Surrogate-model predictions

Q: What does ML-r2SCAN+rVV10 give for the Mo₃B₂(110) (P4/mbm)/NbRu(101) (P4/mmm) interface?
A: The work of separation per unit area is 5.7 J m⁻².

Q: What does ML-r2SCAN+rVV10 give for the Ni₃Sn₄(001) (C2/m)/Ta(100) (Im3̄m) interface?
A: The work of separation per unit area is 3.5 J m⁻².

Task: estimate the ML-r2SCAN+rVV10 result for the Ti₂AlN(0001) (P6₃/mmc)/LuMg(111) (Pm3̄m) interface.
Answer: work of separation per unit area 2.8 J m⁻²

Task: estimate the ML-r2SCAN+rVV10 result for the LuPd(100) (Pm3̄m)/InSe(0001) (P6̄m2) interface (remark: this method failed a lab check: work of separation).
Answer: work of separation per unit area 2.3 J m⁻²

Task: estimate the ML-r2SCAN+rVV10 result for the Nb₅Te₄(100) (I4/m)/Ru(101̄1) (P6₃/mmc) interface.
Answer: work of separation per unit area 2.2 J m⁻²

Q: What does ML-r2SCAN+rVV10 give for the SrSi₆N₈(010) (Imm2)/InNbO₄(010) (P2/c) interface?
A: The work of separation per unit area is 1.6 J m⁻².

Q: What does ML-r2SCAN+rVV10 give for P63/mmc Ru(10-10) on Fm-3m CoSi2(110)?
A: The work of separation per unit area is 4.7 J m⁻².

Q: What does ML-r2SCAN+rVV10 give for rock salt-type NbN(001) with an Au(001) overlayer (remark: this method has passed no lab check, and failed one on pairs that react)?
A: The interface separation energy is 1.9 J m⁻².

Q: What does ML-r2SCAN+rVV10 give for R-3m AgInO2(01-12) on Pmn21 Ag3PS4(100)?
A: The work of separation per unit area is 0.9 J m⁻².

Task: estimate the ML-r2SCAN+rVV10 result for the Bi₂MgO₆(110) (P4₂/mnm)/K₂PtCl₆(110) (Fm3̄m) interface.
Answer: work of separation per unit area 0.4 J m⁻²

Task: estimate the ML-r2SCAN+rVV10 result for Cmmm Nb5B6(010) on Fm-3m NaBr(110) (remark: this method failed a lab check: work of separation).
Answer: work of separation per unit area 0.8 J m⁻²

Task: estimate the ML-r2SCAN+rVV10 result for the Ni₃Si(100) (Pm3̄m)/HfO₂(001) (P4₂/nmc) interface (remark: this method failed a lab check: work of separation).
Answer: work of separation per unit area 2 J m⁻²

Q: What does ML-r2SCAN+rVV10 give for P-62m CaAgAs(10-10) on R-3m CsICl2(11-20)?
A: The work of separation per unit area is 1.4 J m⁻².

Task: estimate the ML-r2SCAN+rVV10 result for the TaMoN(001) (P4/nmm)/GaAs(110) (F4̄3m) interface (remark: this method failed a lab check: work of separation).
Answer: work of separation per unit area 0.8 J m⁻²

Task: estimate the ML-r2SCAN+rVV10 result for rhombohedral perovskite-type LaAlO₃(101̄0) with an AgMg(110) overlayer (remark: this method failed a lab check: a work of adhesion's change between two substrates).
Answer: interface separation energy 0.9 J m⁻²

Task: estimate the ML-r2SCAN+rVV10 result for the Fe(111) (Im3̄m)/NiCl₂(0001) (R3̄m) interface (remark: this method failed a lab check: work of separation).
Answer: work of separation per unit area 0.3 J m⁻²